RbBiSe2 (space group P-1), (01-1) surface, from the bulk band edges | ML-r²SCAN+rVV10 | ionization energy 4.64 eV
Sr6Al3Ga3O22 (space group P21/c), (001) surface plane, from the bulk band edges | ML-DFT-r2SCAN | ionization energy 4.98 eV
Cd2SnP4 (space group Pnma), (101) surface, from the bulk band edges | ML-DFT-HSE06 | ionization energy 4.85 eV
BiGaO3 (space group I4/m), (001) surface plane, from the bulk band edges | ML-DFT-r2SCAN | ionization energy 5.92 eV